1. Co1 Ge1 Mn1 O5 (space group C2/c, no. 15): ML-r²SCAN ΔHf -1.71 eV/atom
2. La1 Ni2 P7 Sc3 (space group Fm-3m, no. 225): ML-r2SCAN+rVV10 (remark: without LO-TO splitting) highest optical phonon frequency at Γ 419 cm^-1
3. monolayer arsenene on Ir(100): ML-r2SCAN+rVV10 work of separation without relaxation 2.55 J/m2
4. Cu1 Se3 Te4 Y8 (space group R-3m, no. 166): ML-r2SCAN+rVV10 shear modulus G 38.6 GPa
5. Ca4 La2 N6 Sr2 Tb1 (space group C2/m, no. 12): ML-r2SCAN+rVV10 ΔHf -1.14 eV/atom
6. Cl5 Ge1 Li2 (space group Cm, no. 8): ML-r2SCAN+U+rVV10 ΔHf -1.48 eV/atom
7. melt-quenched amorphous Ta0.61Si0.25Al0.14O2.23: ML-r2SCAN+rVV10 (remark: a learned potential made the glass) formation energy per atom (E_form) -3.02 eV/atom
8. Br2 S1 Si1 (space group C2/c, no. 15): ML-HSEsol ΔHf -0.81 eV/atom
9. β-Al0.5In0.25Ga1.25O3/β-Al1.5In0.25Ga0.25O3 on β-Al1.25Ga0.75O3(001): an ML model of a dielectric-dependent hybrid + spin-orbit coupling (remark: this method failed a lab check) conduction band offset ΔEc (positive if lower in β-Al0.5In0.25Ga1.25O3) 0.74 eV
10. Ta2Fe7 (space group Fmmm), (012) surface: ML-r²SCAN work function Φ 4.22 eV
11. Cr2 O8 Rb1 Rh1 (space group C2/m, no. 12): ML-r²SCAN hole effective mass mh* 2.56 m_e
12. LaSc0.25In0.75O3/SrTiO3 heterojunction, (001) orientation, at the in-plane lattice constant of KTaO3: an ML model of a dielectric-dependent hybrid + spin-orbit coupling (remark: this method failed a lab check) valence band offset ΔEv (positive if lower in SrTiO3) -0.15 eV